Within ML-r²SCAN, SrF<sub>2</sub>As<sub>2</sub> [I4/mmm] is found to have a K<sub>0</sub> of 56 GPa.
Within ML-r²SCAN, delta-AlLiO<sub>2</sub> is found to have an ε<sub>∞</sub> (r2SCAN) of 2.99.
Within ML-r²SCAN, SrScNaO<sub>3</sub> [P2<sub>1</sub>/m] is found to have an electron effective mass m* of 0.73 mₑ.
Within ML-r²SCAN, Sc2IrAl5 [I4/mmm] is found to have an enthalpy of formation of -0.63 eV/atom.
MoSn<sub>2</sub>Ti<sub>3</sub>S<sub>4</sub>O<sub>8</sub> [P-1] was studied in ML-r²SCAN, where its electron effective mass m* equals 1.42 mₑ.
Within ML-r²SCAN+rVV10 with HSE06 band edges, 1L-GaTe in contact with RuAl(110) (remark: this method failed a lab check) is found to have a Φ<sub>Bn</sub> of 0.79 eV.
The (110) surface of AlAs [F-43m] was studied in an ML model of the study of adsorption in HSE06 (starting from r²SCAN's structures), where its hybrid-DFT (HSE06) adsorption energy for *O equals 0.52 eV.
the interface between In(101) and YAlO<sub>3</sub>(010) was studied in ML-r²SCAN+rVV10 with HSE06 band edges, where its Φ<sub>Bn</sub> equals 3.52 eV.
amorphous Si25Se51Te24 was studied in ML-r²SCAN+D3 (remark: a learned potential made the glass), where its ΔE<sub>form</sub> equals -0.23 eV/atom.
Within ML-GGA-PBEsol, BaCaGa4Te3Au [Cmcm] is found to have a K<sub>0</sub> of 44.3 GPa.
Within ML-r²SCAN+rVV10, C<sub>7</sub>H<sub>5</sub>CdN<sub>3</sub>S<sub>2</sub> [P2<sub>1</sub>/c] is found to have a hole effective mass m<sub>h</sub>* of 4.6 mₑ.
Pt<sub>9</sub>Zr<sub>28</sub>La<sub>22</sub>Sr [Pm] was studied in ML-r²SCAN, where its plasma frequency ω<sub>p</sub> equals 1.70 eV.